# Neural-network predictions (not first-principles results)

compound; symmetry; theory; width of hyperbolic range [eV]
Hf2YGaAu2Al3; Amm2; ML-r2SCAN; 0.000
Ba2CaNi; P4mm; ML-r2SCAN; 0.000
CaRhZn2; Cmcm; ML-r2SCAN; 0.000
La12Y2MgZn6Ag3; R-3m; ML-r2SCAN; 0.000